Estimated by a model fitted to DFT

At the surrogate r2SCAN level, Au migration by the vacancy mechanism in TiSi2 [Fddd] (C54, on Ti's site, paired with a vacancy of Ti) shows a migration barrier of 4.33 eV.
According to ML-predicted HSE06, P migration by the vacancy mechanism in GaAs [F-43m] (zinc-blende, on As's site, paired with a vacancy of As, charge +3) has a migration barrier of 2.04 eV.
At the ML-r2SCAN level, tungsten interstitial migration in bixbyite In2O3 [Ia-3, cubic] (triply positive) shows a migration barrier of 1.79 eV.
At the ML-estimated r2SCAN level, V_Pt-mediated Zn_Pt diffusion in fcc Pt [Fm-3m, cubic] shows a migration barrier of 1.33 eV.
At the ML-estimated HSE06 level, tantalum interstitial migration in θ-Al2O3 [C2/m, monoclinic] (net charge +4) shows a migration barrier of 1.82 eV.
At the ML-predicted HSE06 level, V_Hf-mediated Y_Hf diffusion in monoclinic HfO2 [P21/c, monoclinic] (net charge -5) shows a migration barrier of 2.69 eV.
At the estimated r2SCAN level, Fe migration by the interstitial mechanism in C [Fd-3m] (diamond-cubic, charge +1) shows a migration barrier of 1.23 eV.
At the ML-r2SCAN level, chlorine interstitial migration in monoclinic ZrO2 [P21/c, monoclinic] (triply positive) shows a migration barrier of 2.16 eV.
According to ML-r2SCAN, V_O-mediated Se_O diffusion in wurtzite BeO [P63mc, hexagonal] (doubly positive) has a migration barrier of 3.11 eV.
At the surrogate r2SCAN level, Fe migration by the vacancy mechanism in Ge [Fd-3m] (diamond-cubic, on Ge's site, paired with a vacancy of Ge, charge +1) shows a migration barrier of 0.9 eV.
According to ML-predicted HSE06, Pt migration by the interstitial mechanism in ZrSiO4 [I41/amd] (zircon-type, charge 0) has a migration barrier of 0.59 eV.
At the surrogate r2SCAN level, V_Ga-mediated Ca_Ga diffusion in zinc-blende GaSb [F-43m, cubic] (doubly negative) shows a migration barrier of 1.96 eV.
According to surrogate r2SCAN, Ni migration by the vacancy mechanism in SiC [P63mc] (4H, on Si's site, paired with a vacancy of Si, charge 0) has a migration barrier of 4.18 eV.
According to surrogate r2SCAN, Se migration by the interstitial mechanism in ZnO [P63mc] (wurtzite, charge +1) has a migration barrier of 0.76 eV.
At the ML-estimated r2SCAN level, V_F-mediated I_F diffusion in fluorite-type CaF2 [Fm-3m, cubic] (singly positive) shows a migration barrier of 2.22 eV.
At the surrogate r2SCAN level, scandium interstitial migration in bulk 2H-MoS2 [P63/mmc, hexagonal] (triply positive) shows a migration barrier of 1.32 eV.